Estimates for ideal, clean interfaces

| Compound | Method | Remark | Work of separation [J/m^2] |
|---|---|---|---|
| SrCu$_2$O$_2$(100) covered by Hf$_3$Te$_2$(001) | ML-r2SCAN+rVV10 | this method failed a lab check: work of separation | 0.6 |
| KMgH$_3$(110) covered by Os(0001) | ML-r2SCAN+rVV10 | this method failed a lab check: work of separation | 1.7 |
| CoCr$_2$O$_4$(100) covered by TiAl(110) | ML-r2SCAN+rVV10 | this method failed a lab check: work of separation | 3.6 |
| Ta(110) deposited on WB(110) | ML-r2SCAN+rVV10 | this method has passed no lab check, and failed one on pairs that react | 5 |
| MoB$_2$(01-12) covered by Nb$_2$C(201) | ML-r2SCAN+rVV10 | - | 5.6 |
| ThSe(100) covered by ScSe(100) | ML-r2SCAN+rVV10 | - | 0.6 |
| RhF$_3$(01-12) covered by InTaO$_4$(010) | ML-r2SCAN+rVV10 | - | 1.6 |
| P42/nmc ZrO2(001) on I41/a AgTcO4(001) | ML-r2SCAN+rVV10 | - | 1.7 |
| AgLaOS(001) covered by FeNi$_3$(100) | ML-r2SCAN+rVV10 | this method failed a lab check: work of separation | 2.2 |
| LaCuO$_2$(01-12) covered by PbSe(100) | ML-r2SCAN+rVV10 | - | 0.6 |
| Ta(111) covered by Hf$_5$Ge$_3$(0001) | ML-r2SCAN+rVV10 | - | 4.8 |
| I4/m Nb5Te4(100) on I-42d ZnGeP2(100) | ML-r2SCAN+rVV10 | this method failed a lab check: work of separation | 0.8 |
| Fm-3m ErSb(100) on P63/mmc Er(0001) | ML-r2SCAN+rVV10 | - | 2.1 |
| Si(110) covered by NdS$_2$(100) | ML-r2SCAN+rVV10 | - | 1.2 |
| SrS$_2$(112) covered by V$_3$B$_2$(201) | ML-r2SCAN+rVV10 | this method failed a lab check: work of separation | 3 |
| Pt(100) covered by ThN(100) | ML-r2SCAN+rVV10 | - | 4.1 |